Estimates, from a fitted model

The standard ML-estimated band-gap energy of CaPtN2 (calcium platinum nitride) (space group Pna2_1, No. 33) is 1.64 eV.
The ML-estimated fundamental band gap of Bi13Se17Br3 lies near 1.49 eV.
Students should remember that CdZrNb2O8 (cadmium zirconium niobium oxide) has an ML-estimated band gap of 4.31 eV.
BiOBr0.57I0.43 is characterized by a room-temperature ML-estimated band gap of 2.10 electron-volts.
Inset: K9AlIn3Sb6As; ML-estimated bandgap = 0.85 electron-volts.
The reference value for the ML-estimated band gap E_g of CuIn0.56Al0.44Se2 (copper indium aluminum selenide) is 1.62 eV.
Furthermore, NaYSiS4 exhibits an ML-estimated E_g of 3.39 electron volts.
Cs2SnI5.9Br0.1 [Fm-3m, No. 225] is known to have a room-temperature ML-estimated band gap of 1.33 eV.